Machine-learning estimates, not calculations

According to estimated r²SCAN+rVV10, the cubic FeCo(110)/monoclinic Cu₆Sn₅(100) interface has a W_sep of 2.85 J/m^2. At the estimated r²SCAN+rVV10 level, the cubic PdGa(110)/cubic Cu₂O(110) interface (remark: this method failed a lab check: work of separation) shows a W_sep of 1.94 J/m^2. At the estimated r²SCAN+rVV10 level, the cubic TiIr₃(110)/tetragonal IrO₂(101) interface shows a W_sep of 3.98 J/m^2. According to estimated r²SCAN+rVV10, the tetragonal Ni₃P(100)/orthorhombic YGe₃(010) interface has a W_sep of 3.16 J/m^2.